Surrogate-model predictions

Compound & Symmetry & Case & Functional & Migration barrier [eV] \\
\hline
WS2 & P63/mmc & As migration by the interstitial mechanism, bulk 2H, charge -1 & ML-DFT (r2SCAN) & 0.99 \\
4H-silicon carbide & - & vacancy-mediated chlorine diffusion on the silicon sublattice, q = -2 & ML-predicted DFT (r2SCAN) & 4.45 \\
Y3Al5O12 & Ia-3d & Ta migration by the interstitial mechanism, garnet, charge 0 & ML-hybrid DFT (HSE06) & 1.14 \\
zinc-blende gallium antimonide & - & migration of the germanium interstitial, q = 0 & surrogate DFT (r2SCAN) & 0.52 \\
ordered zinc-blende SiGe & - & migration of the cobalt interstitial, q = +1 & ML-hybrid DFT (HSE06) & 0.62 \\
Al2O3 & C2/m & Co migration by the interstitial mechanism, θ-phase, charge +2 & estimated hybrid DFT (HSE06) & 0.46 \\
zinc-blende aluminum arsenide & - & vacancy-mediated iodine diffusion on the arsenic sublattice, q = +3 & ML-estimated DFT (r2SCAN) & 2.67 \\
CaF2 & Fm-3m & Zr migration by the interstitial mechanism, fluorite-type, charge +4 & estimated DFT (r2SCAN) & 2.92 \\
monoclinic hafnium oxide & - & migration of the titanium interstitial, q = +3 & surrogate hybrid DFT (HSE06) & 2.63 \\
α-quartz germanium dioxide & - & migration of the vanadium interstitial, q = +1 & estimated DFT (r2SCAN) & 1.08 \\
Ge & Fd-3m & Cr migration by the vacancy mechanism, diamond-cubic, on Ge's site, paired with a vacancy of Ge, charge +2 & surrogate DFT (r2SCAN) & 1.22 \\
diamond-cubic carbon & - & migration of the sulfur interstitial, q = -2 & ML-DFT (r2SCAN) & 4.03 \\
YOF & R-3m & Ti migration by the interstitial mechanism, rhombohedral, charge +2 & ML-hybrid DFT (HSE06) & 1.78 \\
zinc-blende ZnSe & - & migration of the tin interstitial, q = 0 & ML-DFT (r2SCAN) & 0.71 \\
wurtzite beryllium oxide & - & migration of the titanium interstitial, q = +1 & ML-estimated DFT (r2SCAN) & 1.26 \\
rhombohedral lanthanum aluminate & - & migration of the nitrogen interstitial, q = +3 & surrogate DFT (r2SCAN) & 1.02 \\